Estimated by a model fitted to DFT

formula, method, remark, work of separation [J/m²]
cubic MgAl2O4(100)/tetragonal AlGaAs2(001) [zincblende (100)] interface, ML-r2SCAN+rVV10, -, 1.43
rock-salt PaAs(100)/hexagonal PdTe(10-11) interface, ML-r2SCAN+rVV10, -, 1.78
hexagonal TaB2(0001)/cubic YbHg(100) interface, ML-r2SCAN+rVV10, -, 3.4
orthorhombic LaRh(111)/β-Mo2N(001) interface, ML-r2SCAN+rVV10, -, 2.52
monoclinic MoO2(010)/cubic YPd3(111) interface, ML-r2SCAN+rVV10, -, 2.05
MAX-phase V2GaC(10-10)/tetragonal SrHBr(001) interface, ML-r2SCAN+rVV10, this method failed a lab check: work of separation, 0.29
Im-3m Mo(100) on P63/mmc Ti2AlC(0001), ML-r2SCAN+rVV10, -, 4.38
I41/amd Mo2N(101) on Fm-3m PtIn2(111), ML-r2SCAN+rVV10, -, 3.26
Tl(0001)/PdSi(111) stack, ML-r2SCAN+rVV10, "this method has passed no lab check, and failed one on pairs that react", 1.38
Zn(0001)/zinc blende-type BN(110) stack, ML-r2SCAN+rVV10, this method failed its lab check, 0.62
orthorhombic Rh2S3(100)/cubic CdSe(100) interface, ML-r2SCAN+rVV10, -, 1
cubic ZrMo2(110)/cubic Co2MnSi(110) interface, ML-r2SCAN+rVV10, -, 4.27
P63/mmc Tm(10-10) on P4/nmm BaHI(001), ML-r2SCAN+rVV10, this method failed a lab check: work of separation, 0.61
cubic ZrRh3(100)/cubic ZnFe2O4(100) interface, ML-r2SCAN+rVV10, this method failed a lab check: work of separation, 3.01
hexagonal Cd(0001)/cubic Rb3AuO(110) interface, ML-r2SCAN+rVV10, this method failed a lab check: work of separation, 0.59
hexagonal VB2(10-11)/δ-Ni2Si(101) interface, ML-r2SCAN+rVV10, -, 3.56
monoclinic Ni3Sn4(100)/fcc Cu(111) interface, ML-r2SCAN+rVV10, -, 2.59
cubic TaN(100)/cubic ScSb(100) interface, ML-r2SCAN+rVV10, -, 1.28
P6/mmm NbB2(10-11) on Fm-3m BaSe(100), ML-r2SCAN+rVV10, this method failed a lab check: work of separation, 0.77
orthorhombic Sb2S3(100)/tetragonal Ba4As2O(001) interface, ML-r2SCAN+rVV10, -, 0.97
R-3c LaAlO3(01-12) on Cmc21 Ca3Ti2O7(100), ML-r2SCAN+rVV10, -, 1.24
cubic ZnS(110)/monoclinic La2Si2O7(011) interface, ML-r2SCAN+rVV10, -, 0.75
MAX-phase Ti2AlN(0001)/trigonal Ti6O(0001) interface, ML-r2SCAN+rVV10, -, 4.88
Cr(110) on OsB2(110) (ruthenium diboride structure), ML-r2SCAN+rVV10, "this method has passed no lab check, and failed one on pairs that react", 4.7
orthorhombic Cu3Ge(100)/orthorhombic Na2PtO2(001) interface, ML-r2SCAN+rVV10, this method failed a lab check: work of separation, 0.67
trigonal BaMg2Sb2(0001)/trigonal Nd2O2S(0001) interface, ML-r2SCAN+rVV10, -, 0.83
I4/mmm NbGa3(001) on Fm-3m Fe3Si(110), ML-r2SCAN+rVV10, -, 3.48
cubic HoTl(111)/tetragonal Hf2Ge(112) interface, ML-r2SCAN+rVV10, -, 3.02
hexagonal HfB2(0001)/CsCl-type ThTe(111) interface, ML-r2SCAN+rVV10, -, 3.92
hexagonal NiAs(10-11)/trigonal Ta2C(10-10) interface, ML-r2SCAN+rVV10, -, 4.43
C2/m Ni3Sn4(001) on P63/mmc Dy(10-11), ML-r2SCAN+rVV10, -, 2.62
bcc Li(100)/tetragonal TiGa3(112) interface, ML-r2SCAN+rVV10, -, 1.6